HoRh(111)/MoSe2(0001); ML-r2SCAN+rVV10; shortest interfacial contact distance 2.47 Å